Learned estimates of DFT results for real and hypothetical materials

| compound | space group | functional | predicted band-gap energy [eV] |
|---|---|---|---|
| AgF3 | R-3m | ML-HSE06 | 1.92 |